CoAl(110) coating on IrO2(101) | ML-r2SCAN+rVV10 (remark: this method failed a lab check) | interface separation energy: 3.34 J/m^2
Cr(110) on V2C(110) (ζ-Fe2N structure) | ML-r2SCAN+rVV10 (remark: this method failed a lab check) | interface separation energy: 4.05 J/m^2
Re(0001) coating on Sc-terminated ScB2(0001) | ML-r2SCAN+rVV10 (remark: this method failed a lab check) | interface separation energy: 4.12 J/m^2
Mg(0001) coating on PtSi(111) | ML-r2SCAN+rVV10 (remark: this method failed a lab check) | interface separation energy: 2.14 J/m^2
Sn(100) on PbO(001) (litharge structure) | ML-r2SCAN+rVV10 (remark: this method failed a lab check) | interface separation energy: 0.36 J/m^2
TiN(001) coating on NiSi(011) | ML-r2SCAN+rVV10 (remark: this method failed a lab check) | interface separation energy: 1.67 J/m^2
Ir(111) on YVO4(110) (zircon structure) | ML-r2SCAN+rVV10 (remark: this method failed a lab check) | interface separation energy: 0.96 J/m^2
Ru(0001) coating on Pt2Si(100) | ML-r2SCAN+rVV10 (remark: this method failed a lab check) | interface separation energy: 4.06 J/m^2
Cu(001) coating on ThO2(111) | ML-r2SCAN+rVV10 (remark: this method failed a lab check) | interface separation energy: 1.02 J/m^2
Sc(0001) coating on VB(101) | ML-r2SCAN+rVV10 (remark: this method failed a lab check) | interface separation energy: 4.02 J/m^2
W(110) coating on ZrSiO4(100) | ML-r2SCAN+rVV10 (remark: this method failed a lab check) | interface separation energy: 1.37 J/m^2
Ir(111) coating on V2O5(001) | ML-r2SCAN+rVV10 (remark: this method failed a lab check) | interface separation energy: 0.81 J/m^2